{"formula": "crystalline W3Pt on amorphous ZrO2", "xc": "ML-DFT-r2SCAN", "remark": "a learned potential made the glass", "unrelaxed interfacial separation energy per unit area [J m-2]": 3.2}
{"formula": "BiPO4", "sg": "Cmcm", "xc": "ML-DD-RSH-CAM", "predicted band gap [eV]": 5.7}
{"formula": "Al(001) bonded to BaF2(110)", "xc": "ML-r²SCAN+rVV10 with HSE06 band edges", "n-SBH [eV]": 2.8}
{"formula": "Ba2CrFe2Ni2N6", "sg": "P3m1", "xc": "ML-DFT-r2SCAN", "predicted band gap [eV]": 0.0}